Estimates, from a fitted model

For each compound: ML-estimated a-axis length [ångströms]; ML-estimated linear thermal expansion coefficient [10⁻⁶/K]
I4/mmm Ba₂Fe₂I₂OS₂: 5.035 17
F-43m Lu4CdCo: 13.56 12
R3̄m NdB₃As₂H₆O₁₄: 8.93 14
R-3m SrSiF6: 7.01 19
P6/mmm HfCo6Ge6: 4.984 11
I-4 Cu2Zn0.53Fe0.47SnS4: 5.682 9
P6̄2m Ho₆IrBi₂: 8.58 12
P4/mmm YbBi₂Br₀.₂Cl₀.₈O₄: 3.944 13
P4/nmm CuCeSbS: 4.306 15
I41/amd LaGa1.24Si0.76: 4.373 13
I4/mcm Mn2.7Co0.3GeN0.75: 5.709 16
R3̄ ZnGe₀.₉₉Sn₀.₀₁F₆: 5.116 21
P31c Ti0.9Hf2.1N4: 6.64 7.6
P6/mmm HoTi₆Sb₆: 5.965 11
I4₁/a CsTmF₄: 7.37 20
Im-3 BaIr4Sb10Sn2: 9.60 10
R3̄m CuAl₀.₂₁Cr₀.₇₉O₂: 3.157 6.5
P42/mnm TaIrO4: 5.120 3.3
R-3m Re2SnO6: 4.790 4.7
P6₃/mmc TiCrAlN: 2.967 10
I4mm BaPt₃Cu: 4.684 12
P6₃/mcm Na₂Co₁.₀₃Ni₀.₉₇TeO₆: 5.393 19
P4/mbm Ti₂CrOs₅B₂: 8.21 6.5
I4/m Sr₂CuTe₀.₄₄W₀.₅₆O₆: 5.467 11
Fm3̄m Ir₀.₄Pt₀.₆: 4.018 7.5
P6̄ Ca₂Mg₃Cu₉As₇: 9.87 19
R3̄c Ba₉Bi₈O₂₄: 6.041 13
R-3m SbMnSnS4: 5.003 14
I4/mmm CeCo₂S₂: 4.063 15
Fm-3m Sr1.37Er0.1F1.63: 8.60 23
F4̄3m Sm₄InBa: 9.14 15
P4/mbm Ba2MgP2: 8.04 14